Machine-learning estimates, not calculations

Task: estimate the estimated HSE result for a hydrogen–germanium defect pair (H_Si–Ge_Si) in 4H-SiC.
Answer: Eb (> 0 is attractive) for Ge_Si[0] + H_Si[0] → (Ge_Si–H_Si)[0] 0.19 eV

Task: estimate the ML-estimated HSE result for a tin–carbon defect pair (Sn_Hf–C_Hf) in ferroelectric orthorhombic HfO2.
Answer: Eb (> 0 is attractive) for C_Hf[2+] + Sn_Hf[0] → (C_Hf–Sn_Hf)[2+] 0.57 eV

Q: What does estimated HSE give for a carbon–strontium defect pair (C_i–Sr_Mg) in MgO (remark: shallow levels aren't counted)?
A: The trap level Et − Ev (-/0) is 4.63 eV.

Task: estimate the surrogate HSE result for a manganese–cobalt defect pair (Mn_i–Co_i) in Si.
Answer: Eb (> 0 is attractive) for Co_i[+] + Mn_i[0] → (Co_i–Mn_i)[+] 0.47 eV

Q: What does ML-estimated HSE give for a silicon–copper defect pair (Si_Al–Cu_Al) in α-Al2O3 (R-3c, #167) (remark: shallow levels aren't counted)?
A: The trap level Et − Ev (0/+) is 1.12 eV.

Q: What does ML-predicted HSE give for a zirconium–hafnium defect pair (Zr_B–Hf_B) in h-BN (P63/mmc, #194) (remark: shallow levels aren't counted)?
A: The trap level Et − Ev (0/+) is 3.26 eV.

Task: estimate the surrogate HSE result for In migration by the vacancy mechanism in ZnO (P63mc) (wurtzite, on Zn's site, paired with a vacancy of Zn, charge -1).
Answer: migration barrier 1.27 eV

Q: What does estimated HSE give for a germanium–beryllium defect pair (Ge_In–Be_In) in bixbyite In2O3?
A: The Eb (> 0 is attractive) for neutral pair from neutral constituents is 1.9 eV.

Q: What does ML-estimated HSE give for a chlorine–carbon defect pair (Cl_i–C_Ga) in GaN (remark: shallow levels aren't counted)?
A: The trap level Et − Ev (0/+) is 2.18 eV.

Task: estimate the estimated r²SCAN result for chromium hopping between interstitial positions in CdTe (q = +3).
Answer: migration barrier 0.94 eV

Q: What does ML-HSE give for Au migration by the interstitial mechanism in ZrO2 (P21/c) (monoclinic, charge +1)?
A: The migration barrier is 2.22 eV.

Task: estimate the ML-HSE result for Ca on Zr's site next to Li on Si's site in ZrSiO4 (I41/amd).
Answer: Eb (> 0 is attractive) for Ca_Zr[0] + Li_Si[+] → (Ca_Zr–Li_Si)[+] 1.44 eV

Task: estimate the surrogate HSE result for a tungsten–selenium defect pair (W_Al–Se_N) in AlN.
Answer: Eb (> 0 is attractive) for Se_N[+] + W_Al[3+] → (Se_N–W_Al)[4+] -1.45 eV

Task: estimate the surrogate HSE result for C on Zr's site next to F on O's site in HfZrO4 (Pc) (an ordered alloy).
Answer: Eb (> 0 is attractive) for C_Zr[4-] + F_O[+] → (C_Zr–F_O)[3-] 1.5 eV

Q: What does ML-HSE give for a chromium–magnesium defect pair (Cr_i–Mg_Ga) in beta-Ga2O3 (C2/m, #12)?
A: The Eb (> 0 is attractive) for Mg_Ga[-] + Cr_i[+] → (Mg_Ga–Cr_i)[0] is 0.63 eV.

Q: What does surrogate HSE give for a potassium–fluorine defect pair (K_i–F_i) in cubic BAs?
A: The Eb (> 0 is attractive) for EF at the VBM is 0.05 eV.